Predictions of a model fitted to DFT (not calculations).

Crystal & Space group & Theory & ε(0) \\
\hline
SbO$_2$(OH) & P2/m, monoclinic & ML-DFT-r2SCAN & 7.9 \\